1. Er2SiO5 (P21/c), (011) surface: ML-r²SCAN+rVV10 surface energy 1.29 J/m2
2. BaMg2O3(3 1 0) surface (Cmc21, No. 36): ML-DFT (r2SCAN) surface energy 1.01 J/m2
3. Nd5Rh14B10(0 1 3) surface (Fmmm, No. 69): ML-DFT (r2SCAN) surface energy 2.01 J/m2
4. Ag2HgGeTeSe3 (Cm), (001) surface: ML-r²SCAN+rVV10 surface energy 0.34 J/m2